Estimates from a network trained on simulations for possibly hypothetical materials (not first-principles results):

BInO₃ (space group Pnma, No. 62), (121) facet by ML-RPBE => adsorption energy of CO by RPBE -0.34 eV
NiGeAs₂ (space group I4̄2d, No. 122), (106) facet by an ML model of the study of adsorption in HSE06+D4 (starting from r2SCAN+rVV10's structures) => adsorption energy of O by HSE06+D4 0.77 eV
Pt₃Co₄Fe (space group Immm, No. 71), (001) facet by ML-r2SCAN => adsorption energy of S by r2SCAN -1.83 eV
UCaI₆ (space group R3̄, No. 148), (112̄0) facet by an ML model of the study of adsorption in HSE06 (starting from r2SCAN+rVV10's structures) => adsorption energy of CO by HSE06 -0.16 eV
Zr₂VZn₂ (space group I4/mmm, No. 139), (001) facet by ML-RPBE => adsorption energy of OH by RPBE -1.00 eV
Pd₁₂Cu₃V₁₆Ti₁₂ (space group R3m, No. 160), (112̄0) facet by ML-BEEF-vdW, on RPBE's structures => adsorption energy of H by BEEF-vdW -0.88 eV
ScHf2ZrP4 (space group P2/m), (001) surface by an ML model of the study of adsorption in HSE06 (starting from r2SCAN's structures) => adsorption energy of O by HSE06 -1.02 eV
In₈Cd₃La₄ (space group I4̄2m, No. 121), (110) facet by an ML model of the study of adsorption in HSE06+D4 (starting from r2SCAN's structures) => adsorption energy of S by HSE06+D4 -2.46 eV
Ta₃U₁₀C₇N₆ (space group R3̄m, No. 166), (101̄10) facet by ML-RPBE => adsorption energy of H by RPBE -0.43 eV
Pt₅Ga₄InBa₂ (space group Amm2, No. 38), (100) facet by an ML model of the study of adsorption in HSE06+D4 (starting from r2SCAN's structures) => adsorption energy of O by HSE06+D4 -0.52 eV
Se₂PdAg (space group P4/mmm, No. 123), (110) facet by an ML model of the study of adsorption in HSE06 (starting from r2SCAN's structures) => adsorption energy of OH by HSE06 1.08 eV
Rh₃As₈ (space group R3̄, No. 148), (101̄1) facet by ML-RPBE => adsorption energy of H by RPBE -0.15 eV
L21 InScAu₂, (110) facet by ML-BEEF-vdW, on RPBE's structures => adsorption energy of H by BEEF-vdW 0.01 eV
K6O2IBr (space group P4/mmm), (115) surface by ML-RPBE => adsorption energy of H by RPBE -0.55 eV
SeCo (space group P4/mmm, No. 123), (101) facet by an ML model of the study of adsorption in HSE06+D4 (starting from r2SCAN's structures) => adsorption energy of H by HSE06+D4 0.09 eV
dysprosium orthogallate (space group C2/m, No. 12), (100) facet by an ML model of the study of adsorption in HSE06 (starting from r2SCAN's structures) => adsorption energy of F by HSE06 2.27 eV
V₄SiN₂ (space group Cmcm, No. 63), (130) facet by ML-r2SCAN => adsorption energy of H by r2SCAN -0.93 eV
AgPd (space group Pm3̄m, No. 221), (100) facet by ML-RPBE => adsorption energy of H by RPBE -0.18 eV
Al₅As₃Te₃ (space group Pmm2, No. 25), (110) facet by an ML model of the study of adsorption in HSE06 (starting from r2SCAN+rVV10's structures) => adsorption energy of S by HSE06 -0.67 eV
Mg10Al2Zn13 (space group Cc), (101) surface by ML-r2SCAN => adsorption energy of O by r2SCAN -1.84 eV
ThAs (space group Fm-3m), (100) surface by ML-RPBE => adsorption energy of OH by RPBE -1.20 eV
Y₁₃Si₂ (space group R3̄m, No. 166), (011̄2) facet by ML-r2SCAN => adsorption energy of O by r2SCAN -3.88 eV
AlZn₄C₂ (space group Cmcm, No. 63), (130) facet by an ML model of the study of adsorption in HSE06+D4 (starting from r2SCAN's structures) => adsorption energy of OH by HSE06+D4 -1.24 eV
CaB₂Ga₃ (space group Cmcm, No. 63), (130) facet by an ML model of the study of adsorption in HSE06 (starting from r2SCAN's structures) => adsorption energy of H by HSE06 -0.77 eV
hafnium monocarbide (space group Fm3̄m, No. 225), (210) facet by an ML model of the study of adsorption in HSE06 (starting from r2SCAN's structures) => adsorption energy of N by HSE06 -0.28 eV
Nb₂Mg₃O₈ (space group C2/c, No. 15), (110) facet by ML-RPBE => adsorption energy of O by RPBE 2.88 eV
Sn₃PdCa (space group I4/mmm, No. 139), (112) facet by ML-r2SCAN => adsorption energy of NH3 by r2SCAN -0.93 eV
elemental silver (space group Fm3̄m, No. 225), (100) facet by ML-BEEF-vdW, on RPBE's structures => adsorption energy of S by BEEF-vdW -0.58 eV
Y3CoSn2 (space group Pnma), (100) surface by an ML model of the study of adsorption in HSE06+D4 (starting from r2SCAN's structures) => adsorption energy of O by HSE06+D4 -3.07 eV
AlNa₄Se₃ (space group Pm3̄m, No. 221), (100) facet by ML-RPBE => adsorption energy of CH3 by RPBE 0.99 eV
YLiSiO₄ (space group Pnma, No. 62), (010) facet by ML-RPBE => adsorption energy of H by RPBE 1.07 eV
NiCr₃P₄ (space group Pm, No. 6), (001) facet by ML-r2SCAN => adsorption energy of N by r2SCAN -0.43 eV